Estimates for ideal, clean interfaces

compound & theory & remark & work of separation per unit area [J/m2] \\
\hline
cubic Al(111)/cubic Ir(100) interface & estimated r²SCAN+rVV10 & - & 5.8 \\
orthorhombic YGe$_3$(010)/hexagonal Tm(10-10) interface & estimated r²SCAN+rVV10 & - & 3.3 \\
rhombohedral TeO$_3$(01-12)/tetragonal TlInTe$_2$(110) interface & estimated r²SCAN+rVV10 & - & 1.5 \\
orthorhombic Ta$_3$S$_2$(010)/hexagonal Hf$_5$Ge$_3$(10-10) interface & estimated r²SCAN+rVV10 & - & 2.1 \\
R-3m KSmS2(0001) on I4/mmm Bi2O2Te(112) & estimated r²SCAN+rVV10 & - & 0.5 \\
tetragonal RbAlF$_4$(100)/orthorhombic SrH$_2$(001) interface & estimated r²SCAN+rVV10 & - & 0.7 \\
cubic ThN(111)/orthorhombic InI(001) interface & estimated r²SCAN+rVV10 & this method failed a lab check: work of separation & 1.4 \\
P-6m2 MoC(11-20) on P3121 GaAsO4(0001) & estimated r²SCAN+rVV10 & this method failed a lab check: work of separation & 2.3 \\
P63/mmc Zr3Al3C5(0001) on P21/m ZrTe3(001) & estimated r²SCAN+rVV10 & - & 1.6 \\
orthorhombic BaPd(111)/hexagonal MoP(10-10) interface & estimated r²SCAN+rVV10 & - & 2.2 \\
cubic Fe(110)/rhombohedral TlSbTe$_2$(0001) interface & estimated r²SCAN+rVV10 & this method failed a lab check: work of separation & 0.7 \\
Pm-3m YZn(100) on P4/nmm SnO(001) & estimated r²SCAN+rVV10 & this method failed a lab check: work of separation & 1.1 \\
rhombohedral B$_6$O(10-11)/tetragonal MgAs$_4$(100) interface & estimated r²SCAN+rVV10 & - & 1.9 \\
I-42d CuAlTe2(110) on Fm-3m RbH(110) & estimated r²SCAN+rVV10 & - & 1.1 \\
P213 RhSi(100) on Ia-3 AgSbF6(110) & estimated r²SCAN+rVV10 & this method failed a lab check: work of separation & 0.7 \\
P63/mmc Cr2AlC(0001) on I4/mcm CuAl2(211) & estimated r²SCAN+rVV10 & - & 4.4 \\